Surrogate-model predictions

Crystal; Symmetry; System; Functional; Remark; (2+/0) thermodynamic transition level above the valence band edge [eV]
monoclinic hafnium(IV) oxide; P21/c; vacancy-beryllium pair (V(O)–Be(Hf)); ML-estimated DFT-HSE06; shallow levels aren't counted; 1.09